Formula  Space group  Case  Theory  Remark  Result
InP  F-43m  (110)-oriented surface, from the bulk band edges  ML-HSE06  -  valence band maximum below the vacuum level 5.57 eV
BaCo3Cu3O10  C2/m  -  ML-r²SCAN+U  -  valence-band hole effective mass 3.9 m0
NdHg(100) [Pm-3m]/Cu₃Au(100) [Pm-3m] stack, lattice match 2  -  -  ML-r²SCAN+rVV10  this method failed a lab check  work of separation per unit area 3.02 J m-2
Ag₂GaAlMg₄S₈  I-42m  magnesium monovacancy (VMg), in the growth that favours it most  ML-r²SCAN with HSE06 band edges  further charges may be stable  E_form (EF at midgap) 1.28 eV
crystalline BeTiN₂ deposited on a-Al₂O₃  -  -  ML-r2SCAN  a learned potential made the glass  unrelaxed work of separation 1.94 J m-2
O₉H₇AgN₂  P2₁  hydrogen monovacancy (VH)  ML-HSE06  further charges may be stable  (0/1-) charge transition level above the VBM 1.76 eV
Tl₂IrLiH₆  P-3m1  -  ML-G0W0 with spin-orbit coupling  -  estimated band-gap energy 2.93 eV
RhZn₃LiO₆  C2/c  -  ML-r²SCAN and HSE06  -  high-frequency dielectric constant 6.73
amorphous 73.8SiO₂·16.4HfO₂·7.2ZrO₂·2.6Na₂O  -  -  ML-r2SCAN  a learned potential made the glass  εs 6.10
apatite-type Ba₅As₃O₁₂F  -  -  ML-r2SCAN  -  electron effective mass m* 0.48 m0
monolayer WSi₂N₄/Ta₂Se  -  -  ML-r²SCAN+rVV10  -  unrelaxed work of separation W_sep 0.35 J m-2
KTlBr4  Pnna  (001) surface, from the bulk band edges  ML-HSE06  -  valence band maximum below the vacuum level 7.81 eV